Surrogate-model predictions

We ran ML-estimated DFT-HSE06 on Ba on Zr's site next to Ca on Zr's site in monoclinic ZrO2 [P21/c] and found that its pair binding energy ((Ba(Zr)-Ca(Zr))⁺ formed from Ba(Zr)⁺ + Ca(Zr)⁰, > 0 is attractive) is 1.45 eV. When the In–Sc complex (In(La)–Sc(La)) in A-La2O3 is calculated with ML-DFT-HSE06, the pair binding energy (Fermi energy at the conduction band edge, > 0 is attractive) is -0.08 eV. We ran estimated DFT-HSE06 on the B–Cu complex (B(Si)–Cu(Si)) in hafnon (HfSiO4) and found that its pair binding energy ((B(Si)-Cu(Si))²⁻ formed from B(Si)⁻ + Cu(Si)⁻, > 0 is attractive) is 0.29 eV. We ran estimated DFT-HSE06 on Mo on In's site next to interstitial Be in zinc-blende InP [F-43m] and found that its pair binding energy ((Mo(In)-Be(i))³⁺ formed from Mo(In)⁺ + Be(i)²⁺, > 0 is attractive) is -0.27 eV.